Within ML-r2SCAN, the neutral iron vacancy (V_Fe) in Fe3Zn [P2/m] (Fe-rich) is found to have an energy of formation of 1.42 eV. amorphous Ba67B20Lu13 was studied in ML-r2SCAN (remark: a learned potential made the glass), where its volumetric mass density equals 4.73 g/cc. Zn2YTi2NbO10 [Pbcm] was studied in ML-r2SCAN, where its modulus of rigidity equals 66 GPa. non-crystalline Si–Mg–O–N (33 at.% Si, 4.9 at.% Mg, 44.7 at.% O and 17.4 at.% N) was studied in ML-HSE06 (remark: a learned potential made the glass), where its estimated Eg (with band tails) equals 4.64 eV. amorphous Al57Mg22Si21 oxide was studied in ML-HSE06 (remark: a learned potential made the glass), where its estimated Eg (with band tails) equals 5.20 eV. Within ML-r2SCAN, BaSr7Mn4Cu12As16 [P-4m2] is found to have a modulus of rigidity of 39.7 GPa. Within ML-r2SCAN, β-Ga2O3(001) contacted by AuSn is found to have an energy per unit interface area of 1.23 J m⁻². NiZnGe2P4 [Cc] was studied in ML-r2SCAN+rVV10, where its ΔEf equals -0.20 eV/atom.